Output of a DFT surrogate for possibly hypothetical materials (not calculations)

| Compound | Symmetry | Case | Method | Remark | Result |
|---|---|---|---|---|---|
| BaTe2O6 | P21/m, no. 11 | - | ML-r2SCAN | - | estimated band gap 2.7 eV |
| amorphous Sn16Sb13S56Se15 | - | - | ML-r²SCAN with HSE06's shift | a learned potential made the glass; this method failed a lab check | estimated Tauc gap 1.5 eV |
| MgHgTe2 | Cmcm, no. 63 | - | ML-r2SCAN | - | electronic permittivity by r2SCAN 7.7 |
| K3Rb3Ag2Se2S2O16 (120) surface | I4/m, no. 87 | from the bulk band edges | ML-r2SCAN | - | ionization potential 4.8 eV |
| Te | P3121 | N on Te's site | ML-HSE06 | further charges may be stable | transition level above valence band (0/-1) 0.0 eV |
| PbHgS | P21/m, no. 11 | - | ML-r²SCAN+rVV10, with PBEsol+U's ε∞ | - | static dielectric constant 25 |
| Rh2O3(II)-type In2O3 | - | Al on the In site | ML-r²SCAN with HSE06 band edges | further charges may be stable | transition level above valence band (+1/0) 0.8 eV |
| Tl(0001) on a ZnF2(110) substrate | - | - | ML-r²SCAN+rVV10 | this method failed a lab check | work of separation 0.5 J/m² |